Values estimated by a neural network for known or invented materials (not calculations)

Crystal & Space group & Functional & Vibrational free energy (298 K) [meV/atom] \\
\hline
Sc$_{6}$OsO$_{12}$ & No. 8 & ML-DFT-r2SCAN & 47 \\
Cs$_{2}$PdCl$_{6}$ & No. 225 & ML-r²SCAN+rVV10 & -37 \\
MnF$_{3}$·3H$_{2}$O & No. 14 & ML-r²SCAN+U & 153 \\
CsSi$_{3}$BP$_{4}$ & No. 1 & ML-DFT-r2SCAN & 24 \\
Ca$_{2}$Al$_{2}$O$_{5}$ & No. 164 & ML-r²SCAN+rVV10 & 54 \\
TlCeAs$_{2}$S$_{6}$ & No. 4 & ML-DFT-r2SCAN & -27 \\
Cs$_{4}$ScCd$_{4}$Bi$_{3}$Te$_{12}$ & No. 13 & ML-r²SCAN+rVV10 & -79 \\
FeSb$_{5}$ & No. 65 & ML-DFT-r2SCAN & -53 \\
VPd$_{5}$ & No. 65 & ML-DFT-r2SCAN & -29 \\
N & No. 225 & ML-DFT-r2SCAN & 12 \\
LiSr2ReN4 & P21/m & ML-DFT-r2SCAN & 33 \\
Mg8Ni3O11 & R-3m & ML-r²SCAN+U & 54 \\
NiSeS & No. 198 & ML-DFT-r2SCAN & -5 \\
Nb$_{2}$VW$_{2}$Mo$_{4}$ & No. 12 & ML-DFT-r2SCAN & -8 \\
Bi$_{4}$Te$_{3}$S$_{3}$ & No. 26 & ML-r²SCAN+rVV10 & -60 \\
Gd$_{2}$TiO$_{5}$ & No. 63 & ML-DFT-r2SCAN & 30 \\